merwinite (Ca3MgSi2O8) was studied in ML-r2SCAN, where its effective mass of holes equals 6.8 m_e.
Within ML-r2SCAN, amorphous Si66Ti34 oxide (remark: a learned potential made the glass) is found to have a low-frequency dielectric constant of 6.64.
Within ML-RPBE, a (112)-oriented surface of Ba-Ag-Sn-Pd compound Ba3Ag3SnPd5 (I4/mmm) is found to have an E_surf of 0.50 J m-2.
amorphous Hf49Sr46Sc5 oxide was studied in ML-r2SCAN+rVV10 (remark: a learned potential made the glass), where its ΔEf equals -3.54 eV per atom.